ML-r²SCAN predicts that Ce15 Cu1 Ir4 Si3 Sn9 Y2 in P-4m2 has a solar absorptance of an opaque sample of 50 %.